Every entry in this file is a machine-learned estimate of what the listed functional would return, not a calculated or measured result. Some random noise has been added.

When a film of Au(111) on HfN(110) with 9.0 atoms/nm² of Ti at the interface (remark: not checked against measurements) is treated with ML-estimated r2SCAN, the relaxed work of separation (impurity left on the energetically preferred surface) is 3.91 J m-2.
What does ML-estimated r2SCAN give for the interfacial segregation energy of Ge at a site normally held by Si at the interface of Si(111) with an overlayer of LaGe (relaxed from COD 7222537) (remark: an idealized interface)? -0.3 eV.
The entry for interstitial vanadium at the SiGe(110) face beneath a layer of Mo₃Si (A15) (remark: an idealized interface) records the ML-estimated r2SCAN interfacial dopant segregation energy as -2.08 eV.
Modelling the NiAl(110)/CoSi(001) interface after the addition of a sheet density of 7.8e14 Cl atoms per cm² (remark: not checked against measurements) with ML-estimated r2SCAN, one finds that the interfacial work of separation is 0.3 J m-2.
For Ge at a site normally held by Si where TaB₂ meets Si(001) (remark: an idealized interface), the solute segregation energy (energy with the dopant at its preferred interface site less that with it in the semiconductor) expected from ML-estimated r2SCAN is about 0.15 eV.
ML-estimated HSE06 Eb (isolated defects minus complex) for neutral pair from neutral constituents for the Ni–vacancy complex (Niᵢ–V_O) in cuprous oxide (#224): 1.1 eV.
Within the ML-estimated r²SCAN+rVV10 approximation, the relaxed separation energy per unit area for Sb(0001) on TaN-terminated Ta₂N(1̄21̄1) with 1 ML of Cl trapped beneath the film (remark: this method has passed no lab check, and failed one on pairs that react) takes the value about 0.43 J m-2.
With the ML-estimated HSE06 functional, the pair binding energy for neutral pair from neutral constituents (positive if bound) for Cl on O's site next to interstitial Ti in Si2N2O (Cmc21) works out to -0.4 eV.
